Sn₂Pb₆Cl₉F₉ (No. 5) | ML-HSE06 | predicted band gap: 4.30 eV
Li₂ZnSnS₄ (No. 12) | ML-HSE06 | predicted band gap: 2.40 eV
Fr₃CuF₆ (No. 12) | ML-HSE06 | predicted band gap: 4.05 eV
Er₄Zr₃O₁₂ (No. 2) | ML-HSE06 (remark: 4f levels left out) | predicted band gap: 5.95 eV
GaSi29C29N (Cm) | ML-HSE06 | predicted band gap: 2.97 eV
Ta9AlTl7Cl33 (P-1) | ML-GW (G0W0@HSE06) | predicted band gap: 2.32 eV
C12H11N3O7 (P-1) | ML-HSE06 | predicted band gap: 3.22 eV
IrV2O6 (Cmmm) | ML-HSE06 | predicted band gap: 0.00 eV
CsNa₇Co₂Te₆ (No. 12) | ML-HSE06 | predicted band gap: 2.24 eV
CuS2Br (I4/m) | ML-HSE06 | predicted band gap: 1.28 eV
LiAlSeS (Cc) | ML-HSE06 with spin-orbit coupling | predicted band gap: 4.24 eV
K₁₀Ge(PO₄)₄ (No. 1) | ML-HSE06 | predicted band gap: 5.52 eV
Ta₃Be₂GaC (No. 156) | ML-HSE06 | predicted band gap: 0.00 eV
Tl₂Al(SO₄)₂·6H₂O (No. 14) | ML-HSE06 | predicted band gap: 5.94 eV
KNbV₂O₈ (No. 4) | ML-HSE06 | predicted band gap: 3.98 eV
Sn₇Pb₂Ru₇F₄₈ (No. 146) | ML-HSE06 | predicted band gap: 2.08 eV
Th3P4-type Ce₃S₄ | ML-HSE06 | predicted band gap: 0.04 eV
Mo₄O₇ (No. 2) | ML-HSE06 | predicted band gap: 0.68 eV
C₁₀Cs₁₂BN₃O₂ (No. 7) | ML-HSE06 | predicted band gap: 2.26 eV
Mg₆MnCrO₈ (No. 123) | ML-HSE06 | predicted band gap: 0.34 eV
ZnGeTeO₆ (No. 83) | ML-HSE06 | predicted band gap: 3.43 eV
Al₃Bi₅Te₆S₃ (No. 2) | ML-HSE06 | predicted band gap: 0.49 eV
RhSeCl (No. 186) | ML-HSE06 | predicted band gap: 2.18 eV
Rb₆CaI₈ (No. 148) | ML-HSE06 | predicted band gap: 4.78 eV
KZnH3 (P63/mmc) | ML-HSE06 | predicted band gap: 3.72 eV
Sc₃Zn₉Ga₈Pd₄Pt₄ (No. 38) | ML-HSE06 | predicted band gap: 0.00 eV
KNaLiAs (No. 31) | ML-HSE06 | predicted band gap: 1.07 eV
Pu₂Ti₂O₅S₂ (No. 139) | ML-HSE06 | predicted band gap: 0.85 eV
Cd₂AuF₈ (No. 2) | ML-HSE06 | predicted band gap: 2.82 eV
K2LiScBr6 (P21/c) | ML-HSE06 | predicted band gap: 4.60 eV
K₂HfTiN₂ (No. 189) | ML-HSE06 | predicted band gap: 0.00 eV
CaBi₂ZrS₆ (No. 166) | ML-HSE06 | predicted band gap: 1.79 eV